At the ML-DFT-r2SCAN level, Ti4GeC2Se (P2/m) shows a formation enthalpy of -1.00 eV/atom.